Surrogate-model predictions for real and hypothetical materials:

Task: estimate the ML-HSE06 with spin–orbit coupling result for the Al0.9375Ga0.0625As0.5P0.5/In0.875Ga0.125As0.3125P0.6875 interface, strained to InP (001) (remark: this method failed a lab check).
Answer: electron barrier from the first layer into the second -0.26 eV

Task: estimate the ML-r2SCAN+rVV10 result for wolframite-structured MgWO4 (010) covered by Ir (111) (remark: this method failed a lab check).
Answer: work of separation 0.82 J/m²

Task: estimate the ML-r2SCAN result for Zn8Y3 [Immm, no. 71].
Answer: shear modulus 39.7 GPa

Q: What does ML-r2SCAN with HSE06's shift give for non-crystalline Hf0.68Al0.24Zr0.08O1.88 (remark: a learned potential made the glass; this method failed a lab check)?
A: The estimated Tauc gap is 5.49 eV.

Q: What does ML-r2SCAN give for a-As0.31Co0.3Ti0.24Cu0.15 (remark: a learned potential made the glass)?
A: The density is 6.94 g/cm³.

Task: estimate the ML-r2SCAN result for the VN/Ga2AsP (110) contact.
Answer: interface energy 1.08 J/m²

Task: estimate the ML-r2SCAN+rVV10 with HSE06 band edges result for trigonal Ta2C (0001) on top of apatite Ca5P3O12F (0001) (remark: this method failed a lab check).
Answer: electron barrier 2.93 eV

Q: What does ML-r2SCAN give for Cu3Zn2Ga8 [P2/m]?
A: The bulk modulus is 84 GPa.

Task: estimate the ML-r2SCAN result for Bi2SiSe4 [Cmmm, no. 65].
Answer: shear modulus 15.4 GPa

Task: estimate the ML-r2SCAN+rVV10 result for rock salt-structured NbN (001) covered by CoAl (110) (remark: this method failed a lab check).
Answer: work of separation 2.52 J/m²

Task: estimate the ML-r2SCAN+U and HSE06 result for AlCoO3 [R3c, no. 161].
Answer: static dielectric constant 9.9

Task: estimate the ML-r2SCAN result for Sc on amorphous Al2O3 with 7 O/nm² between them (remark: a learned potential made the glass; this method failed a lab check).
Answer: effective work function 3.17 eV